MoV₃S₂O₆ (space group No. 194) by ML-r2SCAN -> transverse elastic wave velocity vt 3.54 km/s
Ba₅P₂O₁₂S₂ (space group No. 6) by ML-r2SCAN -> transverse elastic wave velocity vt 2.48 km/s